Estimated by a model fitted to DFT

ML-r2SCAN+rVV10 gives cubic ZrB12(100) covered by fcc Cu(100) a work of separation of 3.51 J/m².
ML-r2SCAN+rVV10 predicts that trigonal AgScSe2(10-10) covered by orthorhombic SrBi2Ta2O9(100) has a work of separation of 1.03 J/m².
ML-r2SCAN+rVV10 gives Au(111)/diamond-structured C(110) (remark: this method failed its lab check) a work of separation of 2.02 J/m².
ML-r2SCAN+rVV10 gives cubic Rb2SnCl6(100) covered by CsCl-type LiTl(100) (remark: this method failed a lab check: work of separation) a work of separation of 0.33 J/m².
ML-r2SCAN+rVV10 gives bcc V(110) covered by CsCl-type HoHg(110) a work of separation of 3.05 J/m².
ML-r2SCAN+rVV10 predicts that cubic LuPd(110) covered by fcc Pt(111) has a work of separation of 4.4 J/m².
ML-r2SCAN+rVV10 gives tetragonal Ni2B(110) covered by cubic YIr2(111) a work of separation of 3.92 J/m².
ML-r2SCAN+rVV10 gives Fd-3m PrMg2(110) on Fd-3m HfW2(110) a work of separation of 3.41 J/m².
ML-r2SCAN+rVV10 gives hexagonal WC(10-10) covered by L12 ScRh3(110) a work of separation of 4.73 J/m².
ML-r2SCAN+rVV10 gives La(111)/HfSi2(111) (remark: this method has passed no lab check, and failed one on pairs that react) a work of separation of 2.94 J/m².
ML-r2SCAN+rVV10 predicts that pyrochlore Gd2Ti2O7(110) covered by cubic PdCu3(110) (remark: this method failed a lab check: work of separation) has a work of separation of 1.15 J/m².
ML-r2SCAN+rVV10 predicts that orthorhombic KO(111) covered by hexagonal AlN(11-20) has a work of separation of 0.38 J/m².
ML-r2SCAN+rVV10 gives 1T'-MoTe2(001) covered by orthorhombic VB(111) a work of separation of 1.08 J/m².
ML-r2SCAN+rVV10 gives I4/mcm TiSb2(101) on P42/mnm SnO2(110) (remark: this method failed a lab check: work of separation) a work of separation of 1.48 J/m².
ML-r2SCAN+rVV10 gives fcc Pd(100) covered by orthorhombic Y3Ge5(010) a work of separation of 3.52 J/m².
ML-r2SCAN+rVV10 gives K(110) on TiO2(100) (rutile structure) (remark: this method failed a lab check: a work of adhesion's change between two substrates) a work of separation of 1.06 J/m².
ML-r2SCAN+rVV10 gives P3121 IrGe4(0001) on Fm-3m ScS(100) a work of separation of 1.52 J/m².
ML-r2SCAN+rVV10 gives trigonal BaMg2Sb2(10-11) covered by L10 MnPt(101) (remark: this method failed a lab check: work of separation) a work of separation of 1.36 J/m².
ML-r2SCAN+rVV10 gives P-3m1 Pd3P2S8(0001) on R-3m RbTmO2(0001) a work of separation of 0.55 J/m².
ML-r2SCAN+rVV10 predicts that Fm-3m Pb(100) on I4/mcm Co2B(211) has a work of separation of 2.15 J/m².
ML-r2SCAN+rVV10 gives monoclinic BiVO4(010) covered by cubic ThN(100) (remark: this method failed a lab check: work of separation) a work of separation of 2.47 J/m².
ML-r2SCAN+rVV10 gives Ruddlesden-Popper Ca3Ti2O7(100) covered by cubic MgAg(100) (remark: this method failed a lab check: work of separation) a work of separation of 1.21 J/m².
ML-r2SCAN+rVV10 gives cubic V3Sn(110) covered by rhombohedral Ti2O3(01-12) a work of separation of 3.64 J/m².
ML-r2SCAN+rVV10 gives post-perovskite CaPtO3(011) covered by orthorhombic RuSb2(010) a work of separation of 1.89 J/m².